Q: What does ML-r2SCANh give for yttrium selenite (space group P6<sub>3</sub>/m) (remark: without LO-TO splitting)?
A: The highest phonon wavenumber at q = 0 (without LO–TO splitting) is 934 cm⁻¹.

Task: estimate the ML-HSE06 result for Cs3KHf2O6 (space group Ama2) (remark: without LO-TO splitting).
Answer: highest phonon wavenumber at q = 0 (without LO–TO splitting) 760 cm⁻¹

Task: estimate the ML-r2SCAN+U result for NaYTl9Cr5S (space group Cc) (remark: without LO-TO splitting).
Answer: highest phonon wavenumber at q = 0 (without LO–TO splitting) 285 cm⁻¹

Task: estimate the ML-r2SCAN result for GaMn (space group P6<sub>3</sub>/mmc) (remark: without LO-TO splitting).
Answer: highest phonon wavenumber at q = 0 (without LO–TO splitting) 252 cm⁻¹